A fitted model's guesses for known or invented materials (not calculations).

At the ML-r2SCAN+rVV10 level, BaMnFeS3 (P21/m) (at 300 K) shows a 100 × κC/(κP + κC) of 8.2. At the ML-r²SCAN level, Ca2TlCuAsSeF2 (C2/c, monoclinic) (at 300 K) shows a 100 × κC/(κP + κC) of 19.8. At the ML-r²SCAN level, AlPS (Pnma, orthorhombic) (at 300 K) shows a 100 × κC/(κP + κC) of 1.0. According to ML-r²SCAN, Sm2MnO5 (P4/n) (at 300 K) has a 100 × κC/(κP + κC) of 6.4. According to ML-r²SCAN, YTiAlO5 (C2/m, monoclinic) (at 300 K) has a 100 × κC/(κP + κC) of 12.6. At the ML-r2SCAN+U level, NiPu2O6 (P321, trigonal) (at 300 K) shows a 100 × κC/(κP + κC) of 5.7. At the ML-r2SCAN+rVV10 level, magnesium antimonide (Mg3Sb2) (P2_13, cubic) (at 300 K) shows a 100 × κC/(κP + κC) of 12.3. At the ML-r2SCAN+rVV10 level, Ge3Ir4PtSe12S4 (C2/m, monoclinic) (at 300 K) shows a 100 × κC/(κP + κC) of 1.3. According to ML-r²SCAN, CaZrNb2O8 (P2, monoclinic) (at 300 K) has a 100 × κC/(κP + κC) of 14.2. According to ML-r2SCAN+rVV10, NiSc2S4 (P1) (at 300 K) has a 100 × κC/(κP + κC) of 5.5. At the ML-r²SCAN level, Mg4CdZnSn2S8 (C2/c) (at 300 K) shows a 100 × κC/(κP + κC) of 27.1. At the ML-r2SCAN+U level, Cd2V3O8 (C2/m, monoclinic) (at 300 K) shows a 100 × κC/(κP + κC) of 13.3. According to ML-r²SCAN, In7GeAuO8 (F-43m, cubic) (at 300 K) has a 100 × κC/(κP + κC) of 12.0. At the ML-r²SCAN level, CsHf2N3 (R-3m, rhombohedral) (at 300 K) shows a 100 × κC/(κP + κC) of 1.4. According to ML-r2SCAN+U, Ba3Ni2O5 (Immm) (at 300 K) has a 100 × κC/(κP + κC) of 6.4. According to ML-r²SCAN, CdBeSe2 (Pmc2_1, orthorhombic) (at 300 K) has a 100 × κC/(κP + κC) of 1.0. According to ML-r²SCAN, Rb3GeF7 (P4/mbm, tetragonal) (at 300 K) has a 100 × κC/(κP + κC) of 38.4. At the ML-r2SCAN+U level, Ba6V3CoO14 (P1) (at 300 K) shows a 100 × κC/(κP + κC) of 29.8. At the ML-r²SCAN level, SrPbTeO6 (P312) (at 300 K) shows a 100 × κC/(κP + κC) of 2.8. At the ML-r2SCAN+rVV10 level, MgZnS2 (R3m) (at 300 K) shows a 100 × κC/(κP + κC) of 0.7. According to ML-r2SCAN+U, ZnCrFe4O8 (F-43m, cubic) (at 300 K) has a 100 × κC/(κP + κC) of 2.5. According to ML-r²SCAN, Nd3WO6(BiO3) (Pnma, orthorhombic) (at 300 K) has a 100 × κC/(κP + κC) of 20.8. At the ML-r2SCAN+rVV10 level, Y5LiSe8 (F-43m, cubic) (at 300 K) shows a 100 × κC/(κP + κC) of 7.8. According to ML-r²SCAN, ordered In0.875Al0.125Sb (F-43m, cubic) (at 300 K) has a 100 × κC/(κP + κC) of 1.6. At the ML-r²SCAN level, ordered Sr0.5Ba1.5Si (Pmc2_1, orthorhombic) (at 300 K) shows a 100 × κC/(κP + κC) of 14.9. At the ML-r²SCAN level, CaCdF4 (I4_1/a, tetragonal) (at 300 K) shows a 100 × κC/(κP + κC) of 29.2. According to ML-r²SCAN, Nb3O5 (Cc, monoclinic) (at 300 K) has a 100 × κC/(κP + κC) of 3.6. According to ML-r²SCAN, CsYB4O8 (R-3) (at 300 K) has a 100 × κC/(κP + κC) of 22.8. At the ML-r²SCAN level, Y2ZrSe5 (I-4m2, tetragonal) (at 300 K) shows a 100 × κC/(κP + κC) of 13.3. At the ML-r2SCAN+rVV10 level, C21H15BiO6 (R3, rhombohedral) (at 300 K) shows a 100 × κC/(κP + κC) of 27.0. At the ML-r²SCAN level, Sr3Ac4Mn3S3O9 (I-43m, cubic) (at 300 K) shows a 100 × κC/(κP + κC) of 18.8. According to ML-r²SCAN, Lu4Zr3O12 (P1, triclinic) (at 300 K) has a 100 × κC/(κP + κC) of 18.2.